Calculated results with some random noise added

## α-Al2O3, complex of F occupying one O site and the H_i defect at nearest-neighbour separation
approximate HSE06 results
energy gain upon F_O(+1) + H_i(+1) → F_O–H_i(+2): -0.01 eV